ML estimates for known or invented materials (not calculations)

Calculations on MgOs$_3$W$_2$ [I4] with ML-DFT-r2SCAN yield a formation enthalpy of 0.01 eV per atom.